BiNbS2 (bismuth niobium sulfide) (space group P-6m2)
functional: ML-r2SCAN
bulk modulus of elasticity: 77 GPa

ErCo7O12 (space group I41/acd)
functional: ML-r2SCAN+U
remark: 4f moments left out
site magnetic moment (max.): 2.27 Bohr magnetons

NaYTiO4 (space group Pbcm)
functional: ML-r2SCAN
atomization energy per atom: 6.28 eV/atom

LiFe6H9Ru (space group P2_1/m)
functional: ML-r2SCAN
cohesive energy per atom with spin-orbit coupling (SOC): 3.43 eV/atom

CdAlSbTe (space group R3m), Ti-for-Al substitution, at the defect's most favorable μ limit
functional: ML-r2SCAN+rVV10 with HSE06 band edges
remark: further charges may be stable
E_form at the VBM (q = 0): 1.71 eV

intermetallic La2TiCu3In4 (space group P-4m2)
functional: ML-r2SCAN
universal anisotropy index (5G_V/GR + KV/KR − 6): 0.51

amorphous Hf60Y40 oxynitride with 30% N
functional: ML-r2SCAN+rVV10
remark: a learned potential made the glass
average cation coordination number: 5.98

intermetallic NdPdBi2 (space group P4/nmm)
functional: ML-r2SCAN
solar absorptance αs (opaque): 37.9 %